Estimates for ideal, clean interfaces

We ran surrogate r2SCAN+rVV10 on a film of Pm-3m ScPt3(110) on Fm-3m InTe(100) and found that its work of separation is 2.3 J/m^2. When a film of Pm-3m LaPd3(110) on P6/mmm BaAg5(0001) is calculated with surrogate r2SCAN+rVV10, the work of separation is 2.5 J/m^2.